crystal & symmetry & system & functional & remark & ionization energy [eV] \\
\hline
Ba2GaTaO6 & Fm-3m & (311) surface & ML-DFT-r2SCAN & - & 5.08 \\
CsSiTe2 & Cc & (010) surface & ML-r2SCAN+rVV10 & - & 4.25 \\
MoAl26SnAs26 (molybdenum aluminum tin arsenide) & No. 216 & (100)-oriented surface & ML-DFT-r2SCAN & - & 5.05 \\
SmZrF7 & P21 & (001) surface & ML-r2SCAN+rVV10 & 4f levels left out & 10.27 \\
Er3ScS6 (erbium scandium sulfide) & No. 11 & (010)-oriented surface & ML-r2SCAN+rVV10 & 4f levels left out & 6.09 \\
Ba1 S2 Se1 Si1(210) surface & No. 62 & - & ML-r2SCAN+rVV10 & - & 5.47 \\
GaHf2TaO8 (gallium hafnium tantalum oxide) & No. 71 & (010)-oriented surface & ML-DFT-r2SCAN & - & 7.70 \\
In2Ti2O7 (indium titanium oxide) & No. 14 & (010)-oriented surface & ML-r2SCAN+U+rVV10 & - & 7.67 \\
Mg1 Na4 O6(0001) surface & No. 188 & - & ML-r2SCAN+rVV10 & - & 3.02 \\
Na2CaTiO4 & I-42m & (001) surface & ML-DFT-r2SCAN & - & 4.53 \\
Br1 Cl1 Pb1(010) surface & No. 29 & - & ML-r2SCAN+rVV10 & - & 7.35 \\
SrAtF & P4/nmm & (001) surface & ML-DFT-r2SCAN & - & 6.69 \\
YFeO3 (yttrium iron oxide) & No. 62 & (010)-oriented surface & ML-DFT-r2SCAN & - & 5.42 \\
BiCrTeO6 & P-31c & (21-31) surface & ML-r2SCAN+U+rVV10 & - & 5.60 \\
C1 O3 Sr1(001) surface & No. 5 & - & ML-DFT-r2SCAN & - & 5.37 \\
Ca3SeO6 & P21/c & (100) surface & ML-DFT-r2SCAN & - & 5.42 \\
Bi1 Ir1 Os2 P4 Sb1(001) surface & No. 119 & - & ML-DFT-r2SCAN & - & 4.60 \\
BeF2 (beryllium fluoride) & No. 72 & (110)-oriented surface & ML-DFT-r2SCAN & - & 9.97 \\
GaAl3Te4 & P3m1 & (11-20) surface & ML-r2SCAN+rVV10 & - & 5.22 \\
Ga2SiO5 & Pnnm & (213) surface & ML-DFT-r2SCAN & - & 7.78 \\
Sr2Ta2O7 (strontium tantalum oxide) & No. 227 & (211)-oriented surface & ML-DFT-r2SCAN & - & 4.65 \\
Cl1 I1 In2 Te2(001) surface & No. 59 & - & ML-r2SCAN+rVV10 & - & 6.61 \\
KY3O5 (potassium yttrium oxide) & No. 62 & (101)-oriented surface & ML-r2SCAN+rVV10 & - & 4.32 \\
Cs4Mg7Sn6Sb10 (cesium magnesium tin antimonide) & No. 161 & (11-20)-oriented surface & ML-DFT-r2SCAN & - & 3.81 \\
O15 Sr8(001) surface & No. 12 & - & ML-DFT-r2SCAN & - & 4.82 \\
As1 Na1 O5 Te1(010) surface & No. 2 & - & ML-DFT-r2SCAN & - & 7.15 \\
O3 Sc3 Se1(0001) surface & No. 148 & - & ML-DFT-r2SCAN & - & 3.93 \\
As1 Cd2 In1 Se2(010) surface & No. 44 & - & ML-DFT-r2SCAN & - & 5.49 \\
SrBiSbO6 & P21 & (100) surface & ML-DFT-r2SCAN & - & 6.29 \\
Al1 Ge2 P1(111) surface & No. 25 & - & ML-DFT-r2SCAN & - & 4.99 \\
C18H18INOS(001) surface & No. 2 & - & ML-DFT-r2SCAN & - & 5.05 \\
Ce3Th4Sn2O18 (cerium thorium tin oxide) & No. 9 & (001)-oriented surface & ML-DFT-r2SCAN & - & 6.22 \\